Surrogate-model predictions

We ran ML-HSE06 on silicon on the nitrogen site beside boron in place of one gallium atom in wurtzite GaN and found that its energy lowering upon pairing, B_Ga(0) + Si_N(-1) → B_Ga–Si_N(-1) is 1 eV.

When a complex of a Fe_Si substitution and a V_Si vacancy in alpha-quartz SiO2 in P3221 is calculated with ML-HSE06, the E_B (neutral) is 1.69 eV.

When the 1NN complex of the Te_O substitutional defect with Mn at an interstitial site in hexagonal La2O3 in P-3m1 is calculated with ML-HSE06, the complex binding energy, Te_O(0) + Mn_i(0) → Te_O–Mn_i(0) is 0.49 eV.

We ran ML-HSE06 on interstitial chlorine beside aluminum replacing a silicon atom in c-Si and found that its binding energy (positive if they attract) (Al_Si(-1) + Cl_i(+1) → Al_Si–Cl_i(0)) is 1 eV.

We ran estimated HSE06 on Zr replacing a Sn atom beside a Mn_Sn substitution in rutile SnO2 and found that its binding energy (Fermi level at the conduction band's bottom) is 0.23 eV.

When the 1NN complex of substitutional In on the Hf site with I occupying one O site in HfSiO4 in I41/amd is calculated with ML-predicted HSE06, the pair binding energy at total charge -2 is 0.21 eV.

We ran ML-estimated HSE06 on substitutional Na on the Ti site adjacent to a vacancy on the O sublattice in rutile TiO2 in P42/mnm and found that its binding energy for Na_Ti(-1) + v_O(+2) → Na_Ti–v_O(+1) is 0.58 eV.

We ran ML-predicted HSE06 on Y on Al's site next to interstitial Fe in α-Al2O3 and found that its charge-neutral pair binding energy is 0.38 eV.

When Hf on Ge's site next to In on Ge's site in α-quartz GeO2 in P3121 is calculated with ML-predicted HSE06, the binding energy for Hf_Ge(0) + In_Ge(0) → Hf_Ge–In_Ge(0) is 0.3 eV.

We ran ML-estimated HSE06 on the F_O-La_Hf complex in HfO2 in Pca21 and found that its binding energy (positive if they attract) (F_O(-1) + La_Hf(-1) → F_O–La_Hf(-2)) is 0.48 eV.

When substitutional boron on the germanium sublattice paired with oxygen substituting for silicon in SiGe, ordered as zinc blende (the real alloy is random) is calculated with surrogate HSE06, the stabilization energy of the pair in B_Ge(-1) + O_Si(+1) → B_Ge–O_Si(0) is 0.59 eV.

When a complex of S replacing a Ge atom and interstitial Mn in alpha-Ge is calculated with ML-estimated HSE06, the binding energy (positive if they attract) (S_Ge(0) + Mn_i(+1) → S_Ge–Mn_i(+1)) is 1.44 eV.

When a complex of a Ga_Si substitution and interstitial Li in 4H-SiC is calculated with ML-predicted HSE06, the binding energy (positive if they attract) (Fermi level at the valence band's top) is 0.55 eV.

We ran ML-estimated HSE06 on As on Ga's site next to In on Ga's site in zinc-blende GaAs in F-43m and found that its binding energy (positive if they attract) (As_Ga(+1) + In_Ga(0) → As_Ga–In_Ga(+1)) is 0.03 eV.

When a complex of Sn on the Zr site and a Cl_i interstitial in monoclinic ZrO2 is calculated with estimated HSE06, the binding energy (positive if they attract) (Sn_Zr(0) + Cl_i(-1) → Sn_Zr–Cl_i(-1)) is 0.32 eV.

We ran ML-estimated HSE06 on F on O's site next to interstitial Ga in β-Ga2O3 and found that its association energy for F_O(+1) + Ga_i(+1) → F_O–Ga_i(+2) is -0.11 eV.

We ran ML-predicted HSE06 on a complex of Cl at a site normally held by O and the Ag_Sn substitutional defect at nearest-neighbour separation in romarchite (SnO) and found that its binding energy (positive if they attract) (between neutral defects) is 1 eV.

When B in place of one Zn atom paired with a vacancy on the O site in wurtzite ZnO is calculated with surrogate HSE06, the neutral complex dissociation energy is -0.21 eV.

When substitutional Zn on the In site adjacent to an empty In lattice site in bixbyite In2O3 is calculated with estimated HSE06, the complex binding energy for total charge +2 is 1.36 eV.

When W on the In sublattice as a nearest neighbour of the Te-on-O substitution in InGaZnO4 in P2/m (an ordered alloy) is calculated with ML-estimated HSE06, the binding energy for all-neutral constituents is 0.31 eV.

We ran ML-predicted HSE06 on a complex of hafnium replacing a boron atom and silicon at a boron site in bulk hexagonal BN and found that its energy gain upon Hf_B(0) + Si_B(0) → Hf_B–Si_B(0) is 1.8 eV.

We ran ML-predicted HSE06 on a complex of N in place of one O atom and a Ni_i interstitial in Cu2O in Pn-3m and found that its energy gain upon N_O(0) + Ni_i(+1) → N_O–Ni_i(+1) is 1.17 eV.

We ran surrogate HSE06 on a N atom occupying a P site next to a Cr interstitial in zinc-blende InP in F-43m and found that its binding energy with pair and constituents neutral is 0.36 eV.

When Si on the O sublattice adjacent to the Co_i defect in HfZrO4 in Pc (an ordered alloy) is calculated with surrogate HSE06, the binding energy for Si_O(+6) + Co_i(+2) → Si_O–Co_i(+8) is -1.25 eV.

We ran ML-predicted HSE06 on the Zr_Si substitutional defect in the first coordination shell of O occupying one N site in β-Si3N4 and found that its binding energy of the +1 complex is 0.71 eV.

We ran ML-HSE06 on the Cr interstitial directly beside Be substituting for Ti in tetragonal SrTiO3 in I4/mcm and found that its energy released by the reaction Be_Ti(-2) + Cr_i(+3) → Be_Ti–Cr_i(+1) is 1.3 eV.

We ran ML-estimated HSE06 on the Sc_Si substitutional defect and the H_i defect side by side in zircon (ZrSiO4) and found that its charge-conserving binding energy for Sc_Si(-1) + H_i(+1) → Sc_Si–H_i(0) is 0.77 eV.

We ran ML-HSE06 on substitutional Ca on the Mg sublattice next to Li in place of one Mg atom in rock-salt MgO and found that its binding energy (positive if they attract) (between neutral defects) is 0.36 eV.

When a single O vacancy as a nearest neighbour of the Na interstitial in bixbyite Sc2O3 is calculated with ML-estimated HSE06, the binding energy for E_F pinned at the conduction band's bottom is 0.95 eV.

When one Ga atom in place of a host C atom in the first coordination shell of Si substituting for C in cubic diamond (C) is calculated with ML-predicted HSE06, the binding energy for E_F pinned at the valence band's top is 1.22 eV.

When a single K atom replacing Ga as a nearest neighbour of the Hf-on-Ga substitution in zinc-blende GaP in F-43m is calculated with estimated HSE06, the binding energy (positive if they attract) (Hf_Ga(+1) + K_Ga(-1) → Hf_Ga–K_Ga(0)) is 0.49 eV.

We ran estimated HSE06 on Sn on Zn's site next to interstitial K in zinc-blende ZnSe and found that its binding energy of the complex formed via Sn_Zn(0) + K_i(+1) → Sn_Zn–K_i(+1) is 0.26 eV.